Estimated by a model fitted to DFT

surrogate r2SCAN run on fcc Ag, Zn_Ag–V_Ag complex finished: migration barrier = 0.6 eV
ML-predicted r2SCAN run on zinc-blende AlAs, N_As bound to a nearest-neighbour As vacancy [-3] finished: diffusion barrier = 2.7 eV
surrogate r2SCAN run on GaAs, interstitial Ta atom carrying total charge +3, zinc-blende finished: energy barrier for diffusion (excluding formation) = 1.71 eV
ML-predicted HSE06 run on 3C-GaP, Cd on Ga's site next to interstitial Fe finished: neutral complex dissociation energy = 1.72 eV
ML-estimated r2SCAN run on LiTaO3 (R3c), Fe migration by the interstitial mechanism, rhombohedral, charge +3 finished: long-range migration barrier = 2.13 eV
surrogate HSE06 run on Si (Fd-3m), Re_Si-V_Si pair in charge state 0, diamond-cubic finished: hopping barrier for long-range diffusion = 2.03 eV
ML-HSE06 run on θ-Al2O3, Hf at a site normally held by Al with Zr at a site normally held by Al as its nearest neighbour finished: binding energy (positive if they attract) (Hf_Al(+1) + Zr_Al(+1) → Hf_Al–Zr_Al(+2)) = -0.43 eV
estimated HSE06 run on Y2O3, Cl_O with a neighbouring V_O carrying total charge +3, bixbyite finished: kinetic barrier to long-range diffusion = 1.74 eV
surrogate HSE06 run on α-quartz SiO2, Al on Si's site next to Y on Si's site finished: binding energy (positive if they attract) (Al_Si(-1) + Y_Si(0) → Al_Si–Y_Si(-1)) = 0.6 eV
ML-estimated HSE06 run on monoclinic HfO2 (P21/c), Mo_Hf substitution paired with W replacing a Hf atom finished: binding energy of the pair in charge state -4 = -0.19 eV
ML-HSE06 run on bixbyite In2O3 (Ia-3), H at an interstitial site adjacent to Nb on the In sublattice finished: fixed-charge binding energy for Nb_In(+2) + H_i(+1) → Nb_In–H_i(+3) = -0.55 eV
surrogate r2SCAN run on GaSb (F-43m), interstitially diffusing C [-2], zinc-blende finished: rate-limiting migration barrier = 0.81 eV